compound  symmetry  case  functional  remark  result
Al2MgO4  Fd-3m  N at the O position  ML-hybrid DFT (HSE06)  further charges may be stable  transition level above valence band (+1/0) 1.5 eV
AlAs0.9375P0.0625/InP interface on GaSb(110)  -  -  ML-HSE06 + spin-orbit coupling  this method failed a lab check  electron barrier from the first layer into the second -0.4 eV
SnPbK2I2Cl4  P2_1/c  -  ML-HSE06 with spin-orbit coupling where it matters, averaged at 300 K  -  mean hole mass in HSE06 0.32 mₑ
Li2Cr2O7  C2/c  -  ML-r²SCAN+rVV10  -  hole mass 10 m_e